Learned estimates of DFT results for possibly hypothetical materials (not simulated directly).

TaTiZn4Al2 (space group P4/mmm)
functional: ML-r2SCAN
ΔEf with SOC: -0.23 eV atom⁻¹

Cc Cu₂SiS₃(010)/P6₁ In₂Se₃(101̄0)
functional: ML-r2SCAN+rVV10
dipole potential step across the interface: 0.29 eV

HfSc₅Ga₃Ni₂Au₆ (space group R3̄m)
functional: ML-r2SCAN
imaginary part of the interband dielectric function at 0.75 eV: 41.0

Ag₂In₂SnS₆ (space group C2/m)
functional: ML-r2SCAN
bandgap (r2SCAN, SOC not included): 1.02 eV

In0.875Ga0.125As/GaAs0.875Sb0.125 on InAs(001)
functional: ML-HSE06 + SOC
predicted band gap Eg of the second layer: 0.265 eV

Ti₃Ge₂C₅O₁₅ (space group P2₁2₁2₁)
functional: ML-r2SCAN+U and HSE06
sum of IR intensities: 36007 km/mol

Cu₂CdGeTe₃Se (space group Cm), 300 K
functional: ML-r2SCAN+rVV10
LTC along the c-axis: 4.0 W/m·K

Ti₂WZn (space group P4/mmm)
functional: ML-r2SCAN
ΔEf with SOC: -0.13 eV atom⁻¹

HfAuW₂ (space group Pbcm)
functional: ML-r2SCAN
B/G ratio: 2.45

Ba₂Ca₂Pd (space group I4/mmm)
functional: ML-r2SCAN
dip reflectivity R_dip: 33.6 %

MgAu2In (space group Fm-3m)
functional: ML-r2SCAN
CIE L*: 93.8

In₅AuTe₄ (space group Immm)
functional: ML-r2SCAN+rVV10
Debye temperature (ΘD): 164 K

Cmcm Gd₃NbO₇(100) grown on Ia3̄ Mg₃P₂(100)
functional: ML-r2SCAN+rVV10 with HSE06 band edges
remark: 4f levels left out
band offset CBM(film) − CBM(substrate): -0.69 eV

MgTl2F8 (space group I-4)
functional: ML-r2SCAN shifted to the HSE06 gap
direct absorption onset at α = 10 μm⁻¹: 5.00 eV

P4/mmm TaRu(110) on R-3c GaBO3(10-14)
functional: ML-r2SCAN+rVV10
dipole potential step across the interface: -0.13 eV

CaTi₂As₂Ru₂O₁₄ (space group P3̄)
functional: ML-r2SCAN shifted to the HSE06 gap
RI at 589 nm (polarization ⊥ c): 2.61